According to ML-HSE06, Rh$_{\mathrm{Mg}}$ in BaMgO$_8$Si$_2$Sr$_2$ (P$\bar{3}$m1) (remark: further charges may be stable) has a transition level above valence band (+1/0) of 2.37 eV.
At the ML-r²SCAN level, F$_6$In$_2$MgZn (Fm$\bar{3}$m) (remark: without LO-TO splitting) shows a top optical phonon of 459 cm-1.
According to ML-r²SCAN, β-mercuric chromate has a static permittivity of 10.8.
According to ML-r²SCAN, amorphous Hf91Ta6Al3 oxide (remark: a learned potential made the glass) has a static dielectric constant of 19.1.
At the ML model of a dielectric-dependent hybrid+SOC level, BaSnO3/YLuO3 on BaSn0.75Ge0.25O3(001) (remark: this method failed a lab check) shows an electron barrier from the first layer into the second of 3.91 eV.
At the ML-r2SCAN+rVV10 level, R-3m RbHoS2(10-14) on C2/c Ta2O5(110) (remark: this method failed a lab check) shows a work of separation of 1.01 J/m².
According to ML-r²SCAN, Rb12Se2SO15 (P-1) has a hole mass of 19.0 m_e.
At the ML-r2SCAN+rVV10 level, the F$_4$O$_2$Rb$_2$Th(100) surface (C2/m) (from the bulk band edges) shows an ionization energy of 4.93 eV.
According to ML-HSE06, CoF$_6$Re (R$\bar{3}$) has an electronic permittivity of 2.49.
According to ML-r²SCAN, AgHfS$_4$Sc (Imma) (remark: without LO-TO splitting) has a top optical phonon of 371 cm-1.
According to an ML model of a dielectric-dependent hybrid+SOC, the interface of Sr$_x$Ca$_{1-x}$SnO$_3$ (x = 0.5) with NaNb$_x$Sb$_{1-x}$O$_3$ (x = 0.75) on a (001) LaGaO$_3$ substrate (remark: this method failed a lab check) has a hole barrier from the first layer into the second of -0.35 eV.
At the ML-r2SCAN+rVV10 with HSE06 band edges level, GeSe monolayer contacted by NbC (100) (remark: this method failed a lab check) shows an electron barrier of 0.49 eV.
According to ML-r²SCAN, the InIr$_2$Tb$_2$(312) surface (C2/c) has a work function of 3.62 eV.
According to ML-HSE06, Ba$_2$HHfLuO$_5$ (P4/mmm) has an estimated band gap of 4.57 eV.
At the ML-r²SCAN level, Hf2CuGa7 (P4mm) shows a shear modulus of 47.0 GPa.
At the ML-r²SCAN level, neutral V$_{\mathrm{Ga}}$ in Al$_4$Ba$_2$CuGa$_3$ (P$\bar{4}$m2) (Ga-rich chemical potentials) shows a defect formation energy of 1.40 eV.